Calculated results with some random noise added

compound & space group & system & method & remark & result \\
\hline
AlN & P63mc & interstitial Au, q = -1, wurtzite & approximate r2SCAN & - & long-range migration barrier (within the (0 0 1) plane) 0.29 eV \\
monoclinic ZrO2 & - & F on the O sublattice next to interstitial F & approximate HSE06 & F_O–F_i can rearrange into a lower defect & transition level above valence band (0/-1) 5.17 eV \\